ML estimates for possibly hypothetical materials:

compound  symmetry  system  theory  remark  result
AlGaAs₂(100) [zincblende (110)]/Ta₃N₅(001) junction  -  -  ML-r2SCAN+rVV10  this method failed a lab check  work of separation 1.3 J/m2
majindeite (Mg₂Mo₃O₈)  -  Al substituting for Mg, growth conditions giving the lowest defect formation energy  ML-r2SCAN with HSE06 band edges  further charges may be stable  formation energy with the Fermi level at midgap -0.3 eV
RbLiAgCl₃  P-6m2  -  ML-HSE  -  estimated band-gap energy 4.0 eV
CuPd(110) on a HfSiO₄(100) substrate  -  -  ML-r2SCAN+rVV10  this method failed a lab check  work of separation 1.0 J/m2
a-Ti₀.₉Si₀.₁O₁.₇₁N₀.₁₉/SiGe insulator-semiconductor interface  -  -  ML-r2SCAN with hybrid band edges  a learned potential made the glass; this method failed a lab check  conduction-edge offset (barrier for electrons) 0.4 eV
crystalline W₃Ru deposited on a-ZrO₂  -  -  ML-r²SCAN  a learned potential made the glass  unrelaxed interfacial separation energy per unit area 3.1 J/m2
melt-quenched amorphous arsenic-tellurium-selenium (7 at.% As, 19 at.% Te and 74 at.% Se)  -  -  ML-r2SCAN+rVV10  a learned potential made the glass  ρ 4.6 g cm⁻³
Ga4O5F2  P4  -  ML-r²SCAN  -  elastic shear modulus 71 GPa